| Compound | Space group | Functional | Remark | Result |
|---|---|---|---|---|
| rhombohedral TlBaBiWO6 | #146 | ML-r2SCAN | without LO-TO splitting | highest-frequency Γ mode without LO–TO splitting 831 cm-1 |
| amorphous Ga0.51Y0.49Ox | - | ML-r2SCAN | a learned potential made the glass | static dielectric constant ε0 15.1 |
| tetragonal FeAu2Cd | #119 | ML-r2SCAN | - | estimated bandgap 0.00 eV |
| orthorhombic Ca3AlP3 | #64 | ML-r2SCAN | - | ε∞ 7.31 |
| rhombohedral CoPdF6 | #148 | ML-r²SCAN+U | without LO-TO splitting | highest-frequency Γ mode without LO–TO splitting 564 cm-1 |
| triclinic ScBiPd3Au6 | #2 | ML-HSE06 | - | estimated bandgap 0.00 eV |
| tetragonal LiOH(001)/tetragonal Sr4As2O(001) | - | ML-r²SCAN+rVV10 | this method failed a lab check | interfacial work of separation 0.59 J/m2 |
| In0.125Al0.5Ga0.375As0.9375P0.0625/GaP0.625Sb0.375 heterostructure (substrate: GaAs(110)) | - | ML-HSE06 with spin–orbit coupling | this method failed a lab check | Ev(In0.125Al0.5Ga0.375As0.9375P0.0625) - Ev(GaP0.625Sb0.375) -0.51 eV |